{"compound": "Na2PaF7", "space_group": "C2/c", "method": "ML-DFT-r2SCAN", "mean longitudinal polar phonon [meV]": 46.5}
{"compound": "MnPtRh2", "space_group": "P4/mmm", "method": "ML-DFT-r2SCAN", "sunlight absorbed by an opaque piece [%]": 26.7}
{"compound": "SrMg4Ni5", "space_group": "P4/mmm", "method": "ML-DFT-r2SCAN", "formation energy with spin-orbit coupling [eV/atom]": -0.02}
{"compound": "barium monoselenide", "space_group": "Fm-3m", "method": "ML-r²SCAN+rVV10 and r²SCAN", "strongest infrared line [cm-1]": 111}
{"compound": "Bi6Pd2O", "space_group": "P21/c", "method": "ML-DFT-r2SCAN", "highest plasma frequency [eV]": 3.53}
{"compound": "Ca2BN2H", "space_group": "Pnma", "method": "ML-DFT-HSE06", "predicted least direct gap [eV]": 4.31}
{"compound": "Nb8Pt", "space_group": "Fmmm", "method": "ML-DFT-r2SCAN", "permittivity at 633 nm (ε2)": 27.9}
{"compound": "Fr3V5O14", "space_group": "P31m", "method": "ML-DFT-r2SCAN", "electron mass (in the ab plane) [m_e]": 1.96}
{"compound": "TiAl8C7", "space_group": "R-3m", "method": "ML-DFT-r2SCAN", "elastic constant (C33) [GPa]": 370}
{"compound": "ScNb2Fe6Sn3", "space_group": "P-3m1", "method": "ML-DFT-r2SCAN", "size of the spin polarisation at Fermi level [%]": 0.2}
{"compound": "Sr2CrSbO6", "space_group": "P2_1/c", "method": "ML-DFT-r2SCAN", "mean longitudinal polar phonon [meV]": 63.6}
{"compound": "FeSb4", "space_group": "I4/mmm", "method": "ML-DFT-r2SCAN", "permittivity at 633 nm (ε2)": 28.5}
{"compound": "Ba2PdH4", "space_group": "I4/mmm", "method": "ML-r²SCAN+SOC", "valence spin splitting coefficient α [eV Å]": 0.0000}
{"compound": "TaCo4Pd", "space_group": "F-43m", "method": "ML-DFT-r2SCAN", "rms Fermi velocity [×10⁵ m/s]": 2.31}
{"compound": "Sn16VZr15O48", "space_group": "P1", "method": "ML-DFT-r2SCAN", "volume [Å³ per atom]": 14.7}
{"compound": "MgZr2Cd", "space_group": "P4mm", "method": "ML-DFT-r2SCAN", "density [g/cm³]": 5.98}
{"compound": "Sr5Cr3O12F", "space_group": "P6_3", "method": "ML-r²SCAN+U", "electron mass (along c) [m_e]": 10.6}
{"compound": "Pnma CsPbBr3(010) on Fm-3m MgSe(100)", "method": "ML-r²SCAN+rVV10", "shortest distance across [Å]": 2.72}
{"compound": "HgCdTeSe", "space_group": "Cc", "method": "ML-r²SCAN+rVV10", "predicted least direct gap slope with log volume [eV]": -2.37}
{"compound": "Nb8Co4Ru11W", "space_group": "Amm2", "method": "ML-DFT-r2SCAN", "transverse sound speed [km/s]": 3.09}
{"compound": "SrCa4O5", "space_group": "C2/m", "method": "ML-r²SCAN+SOC", "valence spin splitting coefficient α [eV Å]": 0.0000}
{"compound": "Sr2In7Sn", "space_group": "P-4m2", "method": "ML-DFT-r2SCAN", "reflectance (450 nm) [%]": 64.3}
{"compound": "Ge28H40MgO2P2", "space_group": "P-1", "method": "ML-r²SCAN+rVV10 shifted to the HSE06 gap", "onset of direct absorption at 1 per μm [eV]": 2.56}
{"compound": "Ce4BeSe3", "space_group": "P2/c", "method": "ML-DFT-r2SCAN", "elastic constant (C12) [GPa]": 29}
{"compound": "AgPdTeO5", "space_group": "C2/c", "method": "ML-DFT-r2SCAN", "highest plasma frequency [eV]": 1.72}
{"compound": "YIrTeS2", "space_group": "Pnma", "method": "ML-DFT-r2SCAN", "elastic constant (C33) [GPa]": 164}
{"compound": "LiCoGe3", "space_group": "P-3m1", "method": "ML-DFT-r2SCAN", "elastic constant (C33) [GPa]": 125}
{"compound": "Tl2Ti3Se9", "space_group": "P-1", "method": "ML-r²SCAN shifted to the HSE06 gap", "birefringence at long wavelengths": 0.50}
{"compound": "cubic lithium chloride (100) on rhombohedral Ba3W2O9(11-20)", "method": "ML-r²SCAN+rVV10", "shortest distance across [Å]": 1.91}
{"compound": "SrGa2Bi2", "space_group": "P6_3/mmc", "method": "ML-r²SCAN+rVV10", "interband ε2 (5 eV)": 7.93}
{"compound": "Hf2La3Ni4", "space_group": "Fmmm", "method": "ML-DFT-r2SCAN", "cohesive energy [eV/atom]": 5.10}
{"compound": "Ca2Zr2CuNi5", "space_group": "Immm", "method": "ML-DFT-r2SCAN", "vibrational free energy (298 K) [meV/atom]": -24}